Machine-learning estimates, not calculations

Calculations on orthorhombic Na$_{3}$AgO$_{2}$(110) on top of cubic BaSnO$_{3}$(110) with ML-estimated r2SCAN+rVV10 yield a work of separation W$_{sep}$ of 1.32 J m-2. Calculations on tetragonal Hf$_{5}$Te$_{4}$(110) on top of cubic Ra(100) with ML-estimated r2SCAN+rVV10 yield a work of separation W$_{sep}$ of 0.71 J m-2. With ML-estimated r2SCAN+rVV10, we obtain for cubic SrF$_{2}$(111) on top of rhombohedral Bi$_{2}$Te$_{2}$S(0001) a work of separation W$_{sep}$ of 0.27 J m-2. Calculations on cubic V$_{3}$Si(110) on top of cubic Cu$_{3}$TaS$_{4}$(110) with ML-estimated r2SCAN+rVV10 (remark: this method failed a lab check: work of separation) yield a work of separation W$_{sep}$ of 2.7 J m-2.